Machine-learning estimates, not calculations

Mo₂N(001) on an In(110) substrate; surrogate r2SCAN+rVV10; ideal work of separation 1.98 J/m^2
NiSi₃P₄(101) on an AgCoO₂(0001) substrate; surrogate r2SCAN+rVV10; ideal work of separation 2.29 J/m^2
Al(110) on a Hf₃Si₂(100) substrate; surrogate r2SCAN+rVV10; ideal work of separation 3.27 J/m^2
WC(11-20) on a HfO₂(011) [Pbca] substrate; surrogate r2SCAN+rVV10 (remark: this method failed a lab check: work of separation); ideal work of separation 2.38 J/m^2
Hf₂Si(101) on a Ga₂Te₅(101) substrate; surrogate r2SCAN+rVV10 (remark: this method failed a lab check: work of separation); ideal work of separation 2.25 J/m^2
YPd₃(100) on an In(101) substrate; surrogate r2SCAN+rVV10; ideal work of separation 2.98 J/m^2
Cs₂SnCl₆(111) on a CaZn₂P₂(0001) substrate; surrogate r2SCAN+rVV10; ideal work of separation 0.28 J/m^2
HoHg(111) on a Sb₂Te(0001) substrate; surrogate r2SCAN+rVV10; ideal work of separation 2.35 J/m^2